Estimates for ideal, clean interfaces

{"compound": "NiMnSb(111) deposited on SbI₃(0001)", "method": "estimated r2SCAN+rVV10", "remark": "this method failed a lab check: work of separation", "work of separation W_sep [J m⁻²]": 1}
{"compound": "Mg(0001) deposited on LuNiSb(110)", "method": "estimated r2SCAN+rVV10", "remark": "this method failed a lab check: work of separation", "work of separation W_sep [J m⁻²]": 1.5}
{"compound": "MgBr₂(0001) deposited on Li₃As(101̄0)", "method": "estimated r2SCAN+rVV10", "work of separation W_sep [J m⁻²]": 0.2}
{"compound": "YGe₃(010) deposited on VRh₃(111)", "method": "estimated r2SCAN+rVV10", "work of separation W_sep [J m⁻²]": 4.1}
{"compound": "Fm-3m Ac(100) on Fm-3m KBr(100)", "method": "estimated r2SCAN+rVV10", "remark": "this method failed a lab check: work of separation", "work of separation W_sep [J m⁻²]": 0.3}
{"compound": "Au(111) deposited on LaBi(100)", "method": "estimated r2SCAN+rVV10", "work of separation W_sep [J m⁻²]": 1.5}
{"compound": "VH₂(110) deposited on PdHg(111)", "method": "estimated r2SCAN+rVV10", "work of separation W_sep [J m⁻²]": 2.3}
{"compound": "HoMg(100) deposited on Cr₃C₂(001)", "method": "estimated r2SCAN+rVV10", "work of separation W_sep [J m⁻²]": 3.5}
{"compound": "TiSe(101̄0) deposited on Ti₆O(101̄0)", "method": "estimated r2SCAN+rVV10", "work of separation W_sep [J m⁻²]": 2.7}
{"compound": "Cr₃Si(111) deposited on PbF₂(111)", "method": "estimated r2SCAN+rVV10", "remark": "this method failed a lab check: work of separation", "work of separation W_sep [J m⁻²]": 1.7}
{"compound": "P6/mmm ThIr5(0001) on P6422 TaSi2(0001)", "method": "estimated r2SCAN+rVV10", "work of separation W_sep [J m⁻²]": 5.8}
{"compound": "ZrC(100) deposited on Rb₃AuO(100)", "method": "estimated r2SCAN+rVV10", "remark": "this method failed a lab check: work of separation", "work of separation W_sep [J m⁻²]": 0.7}
{"compound": "CdTe(110) deposited on K₃OI(110)", "method": "estimated r2SCAN+rVV10", "work of separation W_sep [J m⁻²]": 0.2}
{"compound": "Pm-3m ScRh3(100) on Fm-3m SrO(100)", "method": "estimated r2SCAN+rVV10", "remark": "this method failed a lab check: work of separation", "work of separation W_sep [J m⁻²]": 1.2}
{"compound": "Fe₄N(100) deposited on Pd₇Se₄(010)", "method": "estimated r2SCAN+rVV10", "work of separation W_sep [J m⁻²]": 3.6}
{"compound": "TiTc(100) deposited on YB₂(101̄1)", "method": "estimated r2SCAN+rVV10", "work of separation W_sep [J m⁻²]": 4.4}
{"compound": "TmMg(100) deposited on W₂B(101)", "method": "estimated r2SCAN+rVV10", "work of separation W_sep [J m⁻²]": 3.8}
{"compound": "trigonal GeO₂(101̄0) deposited on Ba₅Nb₄O₁₅(0001)", "method": "estimated r2SCAN+rVV10", "work of separation W_sep [J m⁻²]": 1}
{"compound": "TaB₂(101̄2) deposited on YTaO₄(111̄)", "method": "estimated r2SCAN+rVV10", "remark": "this method failed a lab check: work of separation", "work of separation W_sep [J m⁻²]": 1.9}
{"compound": "Ac(111) deposited on Co₂FeAl(110)", "method": "estimated r2SCAN+rVV10", "work of separation W_sep [J m⁻²]": 2.7}
{"compound": "BaSnO₃(100) deposited on Ba₂In₂O₅(100)", "method": "estimated r2SCAN+rVV10", "work of separation W_sep [J m⁻²]": 2.4}
{"compound": "Bi₂Se₃(0001) deposited on GaAs(111)A", "method": "estimated r2SCAN+rVV10", "work of separation W_sep [J m⁻²]": 0.3}
{"compound": "P4/mmm TiAl(110) on P4/mmm MnPt(101)", "method": "estimated r2SCAN+rVV10", "work of separation W_sep [J m⁻²]": 3.6}
{"compound": "NdAlO₃(101̄4) deposited on ZnSiN₂(010)", "method": "estimated r2SCAN+rVV10", "work of separation W_sep [J m⁻²]": 2}
{"compound": "Re(0001) deposited on YbIn(111)", "method": "estimated r2SCAN+rVV10", "work of separation W_sep [J m⁻²]": 2.9}
{"compound": "fcc Co(110) deposited on TiSe₂(0001)", "method": "estimated r2SCAN+rVV10", "work of separation W_sep [J m⁻²]": 1.4}
{"compound": "RuAl(110) deposited on SrN₆(011)", "method": "estimated r2SCAN+rVV10", "remark": "this method failed a lab check: work of separation", "work of separation W_sep [J m⁻²]": 0.8}
{"compound": "ScAl₃(110) deposited on Ge₂ON₂(100)", "method": "estimated r2SCAN+rVV10", "remark": "this method failed a lab check: work of separation", "work of separation W_sep [J m⁻²]": 3.3}
{"compound": "P6/mmm YSi2(10-10) on I-42m Cu2CdSnTe4(001)", "method": "estimated r2SCAN+rVV10", "remark": "this method failed a lab check: work of separation", "work of separation W_sep [J m⁻²]": 0.9}
{"compound": "Cu₃Au(100) deposited on ZrMo₂(100)", "method": "estimated r2SCAN+rVV10", "work of separation W_sep [J m⁻²]": 3.8}
{"compound": "YPO₄(100) (zircon structure)/CuAu(101) interface", "method": "estimated r2SCAN+rVV10", "remark": "this method failed a lab check: a work of adhesion's change between two substrates", "work of separation W_sep [J m⁻²]": 0.7}
{"compound": "LaMg₃(111) deposited on Li₂Te(110)", "method": "estimated r2SCAN+rVV10", "remark": "this method failed a lab check: work of separation", "work of separation W_sep [J m⁻²]": 0.7}